* Rh₉Si₇ (C2/m, no. 12): ML-r2SCAN meta-GGA elastic shear modulus 81 GPa